Machine-learning estimates, not calculations

[ML-DFT-HSE06] 4H-silicon carbide (No. 186), vanadium substitutional on Si adjacent to a Ti substitutional on Si: Eb (positive = bound) for Ti_Si[0] + vanadium_Si[-1] → (Ti_Si-vanadium_Si)[-1] = 0.19 eV
[surrogate HSE06] bulk 2H-MoS2, Al_Mo-H_i pair: binding energy when E_F lies at mid-gap = 1.35 eV
[ML-predicted HSE06] HfZrO4 (Pc), Cu on Hf's site next to a vacancy of Zr, an ordered alloy: association energy for Cu_Hf(-1) + v_Zr(0) → Cu_Hf–v_Zr(-1) = 1.22 eV
[ML-estimated HSE06] InGaZnO4 (P2/m), single Al atom replacing Ga adjacent to Mn at a site normally held by In, an ordered alloy: binding energy for E_F pinned at mid-gap = 0.01 eV
[estimated HSE06] m-HfO2, complex of an As_O substitution and Y replacing a Hf atom: charge-conserving binding energy for As_O(+1) + Y_Hf(-1) → As_O–Y_Hf(0) = 0.47 eV
[surrogate HSE06] wurtzite AlN, complex of Ca on the Al site and a Nb atom occupying an Al site: binding energy (positive if they attract) (Ca_Al(-1) + Nb_Al(+1) → Ca_Al–Nb_Al(0)) = 0.74 eV
[estimated HSE06] zinc-blende GaAs (F-43m), Zr atom occupying a Ga site beside substitutional Ga on the As sublattice: Fermi-level-dependent binding energy at the valence band's top = 0.18 eV
[ML-predicted HSE06] β-Si3N4, Na substituting for Si next to a Sc atom occupying a Si site: reaction energy gain for Na_Si(-1) + Sc_Si(-1) → Na_Si–Sc_Si(-2) = 0.03 eV